Within ML-r2SCAN with HSE06 band edges, the Sc₃In/Ge(111) interface (remark: this method failed a lab check) is found to have an electron barrier of 0.37 eV.